Task: estimate the ML-r2SCAN result for rhombohedral RbScO2 in R-3m.
Answer: effective mass of a hole (m*h) 1.84 m₀

Q: What does ML-r2SCAN give for non-crystalline TiSiScOxNy (Ti:Si:Sc = 41:40:19, O:N = 77:23) (remark: a learned potential made the glass)?
A: The predicted Eg including tail states is 2.25 eV.

Task: estimate the ML-r2SCAN result for Nb4CoZn in P4/mcc.
Answer: plasma frequency 2.71 eV

Q: What does ML-r2SCAN+rVV10 with HSE06 band edges give for P-1 HfZrO4(101) [baddeleyite (-101)] on P-3m1 SrMg2Bi2(0001)?
A: The VBO (HfZrO4 relative to SrMg2Bi2) is -4.54 eV.

Q: What does ML-r2SCAN give for the (10-10) surface of Ti2CoN in P63/mmc?
A: The Cl adsorption energy (r2SCAN) is -2.55 eV.

Task: estimate the ML-r2SCAN result for rhombohedral Ba5LiMn2SbO11 in R-3c.
Answer: electronic dielectric constant 4.38

Q: What does ML-r2SCAN give for orthorhombic KCa2AuO4 in Cmc2_1?
A: The heat of formation is -2.06 eV atom⁻¹.

Q: What does ML-r2SCAN+rVV10 with HSE06 band edges give for the Pm-3m YMg (110)/P6_3/mmc molybdenum disulfide (0001) interface (remark: this method failed a lab check)?
A: The n-type SBH is 0.54 eV.

Q: What does ML-r2SCAN+rVV10 give for P-31c Ti6O (10-10) deposited on Fm-3m ThGe (100) (remark: this method failed a lab check)?
A: The work of separation (WoS) is 2.79 J/m^2.

Q: What does ML-r2SCAN give for rhombohedral YBe3As3 in R-3?
A: The conduction-band effective mass is 0.46 m₀.

Q: What does ML-r2SCAN give for rhombohedral Ti5Cd4C3 in R-3m?
A: The predicted VBM–CBM gap is 0.00 eV.

Task: estimate the ML-HSE06 result for rhombohedral Li8AlB7C8 in R3m.
Answer: predicted VBM–CBM gap 1.29 eV

Q: What does ML-r2SCAN with HSE06's shift give for non-crystalline GeSiOxNy (Ge:Si = 55:45, O:N = 50:50) (remark: a learned potential made the glass; this method failed a lab check)?
A: The predicted Tauc gap energy ET is 3.86 eV.

Q: What does ML-r2SCAN+rVV10 give for rhombohedral Ca3MoO6 in R-3?
A: The static dielectric constant is 14.8.

Q: What does ML-r2SCAN+rVV10 give for Tl3TaS4 in I-43m?
A: The conduction-band effective mass is 1.05 m₀.

Q: What does ML-HSE06 give for cubic WCrMnAl in F-43m?
A: The predicted VBM–CBM gap is 0.00 eV.

Q: What does ML-r2SCAN with HSE06 band edges give for an AuIn2 contact on germanium (110) (remark: this method failed a lab check)?
A: The n-type SBH is 0.68 eV.

Q: What does ML-r2SCAN+rVV10 with HSE06 band edges give for the ruthenium aluminide (110)/calcium tungstate (001) interface?
A: The n-type SBH is 1.35 eV.

Task: estimate the ML-r2SCAN result for orthorhombic CoNiPt in Imm2.
Answer: heat of formation -0.08 eV atom⁻¹

Task: estimate the ML-r2SCAN result for non-crystalline HfBSiOxNy (Hf:B:Si = 44:34:22, O:N = 73:27) (remark: a learned potential made the glass).
Answer: static relative permittivity 11.4

Q: What does ML-r2SCAN+rVV10 give for triclinic RhNbSe4 in P-1 (remark: without LO-TO splitting)?
A: The ω_max(Γ) is 303 cm⁻¹.

Task: estimate the ML-HSE06 result for Au2(S6)(AsF6)2 in P-1.
Answer: predicted VBM–CBM gap 2.72 eV

Task: estimate the ML-r2SCAN result for monoclinic Fr3K4Rb2Cd4H17 in P2_1.
Answer: conduction-band effective mass 0.75 m₀

Q: What does ML-r2SCAN give for trigonal Ti8Zn4Fe9Ni in P-3m1?
A: The average linear thermal expansion coefficient at 300 K is 10.6 ×10⁻⁶ K⁻¹.